Neural-network predictions (not simulated directly):

Task: estimate the ML-r2SCAN result for AgFe5O8 (F-43m) (at 300 K).
Answer: kL (no isotope scattering) 5.1 W/m-K

Q: What does ML-r2SCAN+rVV10 give for AgBaScSe3 (Cmcm) (at 300 K)?
A: The kL (no isotope scattering) is 1.57 W/m-K.

Task: estimate the ML-r2SCAN+rVV10 result for As4S3Te3 (R3m) (at 300 K).
Answer: kL (no isotope scattering) 1.23 W/m-K

Q: What does ML-r2SCAN+rVV10 give for Se4SnZn2 (I-4)?
A: The direction-averaged phonon thermal conductivity of the isotopically pure crystal at 300 K from the Boltzmann transport equation with r2SCAN is 6.5 W/m-K.

Task: estimate the ML-r2SCAN result for BF6P (P2_1/m) (at 300 K).
Answer: kL (no isotope scattering) 0.99 W/m-K

Q: What does ML-r2SCAN give for AlBr3NSe (P2_1/c)?
A: The direction-averaged phonon thermal conductivity of the isotopically pure crystal at 300 K from the Boltzmann transport equation with r2SCAN is 0.74 W/m-K.

Task: estimate the ML-r2SCAN result for MgO2Sr (Pmmn) (at 300 K).
Answer: kL (no isotope scattering) 6.1 W/m-K

Task: estimate the ML-r2SCAN+rVV10 result for Be15GeHfSb6Te16 (P-42m).
Answer: direction-averaged phonon thermal conductivity of the isotopically pure crystal at 300 K from the Boltzmann transport equation with r2SCAN 19.5 W/m-K

Task: estimate the ML-r2SCAN result for Er2O2Se (P-3m1) (temperature: 300).
Answer: direction-averaged phonon thermal conductivity of the isotopically pure crystal at 300 K from the Boltzmann transport equation with r2SCAN 16.4 W/m-K

Task: estimate the ML-r2SCAN result for GeO4Sr2 (P2_1/c).
Answer: direction-averaged phonon thermal conductivity of the isotopically pure crystal at 300 K from the Boltzmann transport equation with r2SCAN 1.90 W/m-K

Q: What does ML-r2SCAN+rVV10 give for AgCdInS3 (Cm) (at 300 K)?
A: The kL (no isotope scattering) is 1.07 W/m-K.

Task: estimate the ML-r2SCAN result for Ga2MgO4 (Fd-3m) (temperature: 300).
Answer: direction-averaged phonon thermal conductivity of the isotopically pure crystal at 300 K from the Boltzmann transport equation with r2SCAN 23.8 W/m-K

Q: What does ML-r2SCAN give for Cu3Ga2O12Sb2Sr (Pn-3) (at 300 K)?
A: The kL (no isotope scattering) is 10.7 W/m-K.

Task: estimate the ML-r2SCAN result for OsSi2P4 (P21) (temperature: 300).
Answer: direction-averaged phonon thermal conductivity of the isotopically pure crystal at 300 K from the Boltzmann transport equation with r2SCAN 34 W/m-K

Q: What does ML-r2SCAN+U give for NiS8SrZn6 (P2_1/m) (at 300 K)?
A: The kL (no isotope scattering) is 2.50 W/m-K.

Q: What does ML-r2SCAN give for InRhMoO6 (P42nm) (at 300 K)?
A: The kL (no isotope scattering) is 10.6 W/m-K.